Approximate values: calculated results with some random noise added.

Estimated E(d = 4.7 Å) − E(nearest pair) for q = +1 (lowest found) for a defect pair of Mg-site Ti and O-site N in MgO (approximate r2SCAN): 1.6 eV.
With exchange and correlation described by approximate r2SCAN+rVV10 with HSE06 band edges, the valence band offset Ev(film) − Ev(substrate) for Fd-3m MgAl2O4(111) on Cm AlGa3N4(010) [wurtzite (11-20)] is about -1.53 eV.
The short answer is that the approximate r2SCAN migration barrier ΔEm in all three dimensions (upper limit) for Ta_i migration in rhombohedral YOF (+2 charge state, unpaired electrons: 1) (remark: In r2SCAN the search met a form with two or more host atoms on other elements' sites, 2.2 eV under the path's top) is about 4.98 eV.
As for F-43m AlSb(110) on F-43m YNiSb(110), the conduction band offset Ec(film) − Ec(substrate) with approximate r2SCAN+rVV10 with HSE06 band edges comes out at about 0.7 eV.
Based on approximate HSE06, the barrier to long-range migration in three dimensions for P_i migration in corundum Al2O3 (-1 charge state) is estimated at about 1.3 eV.
Applied to a defect pair of N-site O and B-site Mg in hexagonal BN, approximate HSE06 gives the association energy (neutral pair from neutral constituents, positive if bound) as about 6.56 eV.
The predicted φBp for Rh2P on c-BN(001) (remark: this method failed its lab check), using approximate r2SCAN with HSE06 band edges, is about 2.3 eV.
Approximate HSE06 | a defect pair of Ga-site Si and Ga-site Al in monoclinic InGaZnO4 (No. 10, long-range-ordered alloy) | association energy (neutral pair from neutral constituents, positive if bound) | -0.04 eV
In approximate PBE0, the association energy (Ge_Ga⁺ + Mg_Ga⁰ ⇌ (Ge_Ga-Mg_Ga)⁺, positive if bound) associated with a defect pair of Ga-site Mg and Ga-site Ge in monoclinic Ga2O3 is -0.24 eV.
